ML estimates for possibly hypothetical materials.

compound & space group & case & method & workfunction [eV] \\
\hline
Si2 Th1 Y1 & C2/c & (100) surface plane & ML-r2SCAN & 3.1 \\